Estimates, from a fitted model

# ML-estimated refractive index; ML-estimated thermal conductivity [W/(m K)]; ML-estimated formation enthalpy [eV atom⁻¹]; ML-estimated volume per atom [Å³]
AgLa2NbO6 = 2.21, 1.13, -2.98, 14.31
Mn2AlTl4F11 = 1.68, 0.98, -2.65, 16.29
NaGa3O5 = 1.75, 6.8, -2.22, 12.36
Na6Se2ClO8F = 1.48, 1.56, -1.78, 15.12
Cs2WO4 = 1.66, 1.13, -2.35, 23.1
TaAg3S4 = 2.26, 0.99, -0.54, 25.0
Na3MgTi2FO6 = 1.83, 1.88, -2.92, 11.93
Mn0.98Zr0.01Pt0.0194Hf0.9506Sc0.04B2O6 = 1.88, 6.2, -2.91, 10.26
RbH3AlP2BS10 = 2.00, 1.29, -0.63, 21.3
CoSO3 = 1.82, 2.96, -1.35, 11.82
PtH4(ClO)2 = 1.81, 2.02, -0.82, 13.39
Mg3B2S6 = 2.18, 3.06, -1.14, 18.53
RbS4BiO14 = 1.69, 1.30, -1.50, 14.45
RhOF = 2.84, 11.1, -1.30, 11.03
Bi2ZnO4 = 2.33, 1.60, -1.36, 15.52
Sr2Li2S2NiO2 = 2.11, 2.31, -2.05, 16.22
CdBS3 = 2.36, 1.89, -0.59, 19.40
MgGeP2 (I-42d, No. 122) = 2.95, 21.3, -0.41, 21.9
SmFeP4O13 = 1.70, 2.97, -2.62, 12.73
Pr2Au5Cl21 = 1.94, 0.83, -0.98, 28.3
K2NaVF6 = 1.42, 2.05, -3.21, 14.40
Mg6V2Si3PbO18 = 1.86, 2.97, -2.86, 11.30
K2CaCl4H4O2 = 1.55, 0.94, -1.80, 18.37
ZrBr2.7455Cl0.4845 = 1.15, 1.10, -1.70, 30.8